{"formula": "B₀.₈₂C₀.₁₈ glass (ρ = 1.972 g/cm³)", "xc": "ML-r2SCAN+rVV10", "remark": "a learned potential made the glass", "ΔE_form [eV atom⁻¹]": 0.34}
{"formula": "K₃Co₂MoF₁₃", "sg": "#2", "xc": "ML-r2SCAN+U", "mh [m_e]": 22.6}